Estimates from a network trained on simulations for materials that may not exist:

At the ML-r2SCAN level, LuPa3O9 (space group P21/m) (remark: without LO-TO splitting) shows an ω_max(Γ) of 712 cm-1.

According to ML-r²SCANh, CaSmMgTaO6 (space group Pc) (remark: without LO-TO splitting) has an ω_max(Γ) of 788 cm-1.